README: all listed values are machine-learned estimates of what the stated method would give and should not be cited as calculations or measurements. Some random noise has been added.

Checked the ML-estimated HSE06 binding energy of the added interstitial for germanium containing the vanadium interstitial attached to a vacancy whose nearest neighbours include two Si (remark: all defects neutral) and got about 3.9 eV.
The ML-estimated r2SCAN+rVV10 data give the relaxed separation work for Mo(110) on HfO2(101) (tetragonal zirconia structure) with O at 10.4 atoms per nm² trapped beneath the film (remark: this method failed a lab check: a work of adhesion's change between two substrates) as 1.6 J/m2.
The predicted work of adhesion (energy per area to part the interface into relaxed surfaces, leaving the impurity where the energy is lower) for the Zn(0001)-on-SrMoO4(001) (scheelite structure) interface carrying H at 0.33 monolayer coverage (remark: not checked against measurements), using ML-estimated r2SCAN, is 0.1 J/m2.
For reference, the ML-estimated HSE06 association energy (energy released on pairing, with all species neutral) for the Si-on-O substitution and an interstitial O atom in adjacent positions in the TiO2 (P42/mnm) lattice is 5.1 eV.
Density functional theory with ML-estimated HSE06 puts the binding energy (separated minus paired, all defects neutral) for Mg at a site normally held by Ge with interstitial O as its nearest neighbour in SiGe, ordered as zinc blende (the real alloy is random) at 1.5 eV.
The predicted pair binding energy (energy of the isolated neutral defects minus that of the neutral pair) for the nearest-neighbour configuration of the Ti-on-B substitution and an extra B atom between lattice sites in cubic BN, using ML-estimated HSE06, is 0.2 eV.
[ML-estimated r2SCAN] The interfacial segregation energy for an interface between amorphous Hf2La2O7 and Si(001) containing the Au_i defect (remark: an idealized interface; a learned potential made the glass) is -1.94 eV.
Our ML-estimated r2SCAN estimate of the segregation energy per dopant atom for V3Si on SiGe(110) with one Ti atom in an interstitial position at the interface (remark: an idealized interface) is -2.05 eV.
Our ML-estimated r2SCAN estimate of the segregation energy (best interface site versus semiconductor bulk, negative values favour pile-up) for an interstitial Hf atom at the interface that Ge(001) forms with Zr (remark: an idealized interface) is -4.0 eV.
Q: What is the ML-estimated HSE06 total vacancy-dopant binding energy for the Al2S2V complex in Ge (Fd-3m) (remark: all defects neutral)? A: 4.75 eV.
The ML-estimated r2SCAN value of the best-site segregation energy for an interface between Pt7Cu and Si(110) containing Sb on a host lattice site (remark: an idealized interface) is -0.59 eV.
We report the ML-estimated HSE06 total binding energy for the SeInV complex in silicon (remark: all defects neutral) as 4.7 eV.
Our ML-estimated r2SCAN+rVV10 estimate of the impurity-modified work of separation for the Sb(0001)/ZrO2-ended cubic perovskite-type BaZrO3(001) boundary decorated with Cr at a dose of 4.9e14 cm^-2 (remark: this method failed a lab check: a work of adhesion's change between two substrates) is 0.8 J/m2.
In the ML-estimated HSE06 description of the nearest-neighbour configuration of substitutional Nb on the Ti site and a vacant Ti site in anatase TiO2, the association energy (energy released on pairing, with all species neutral) is about 3.7 eV.
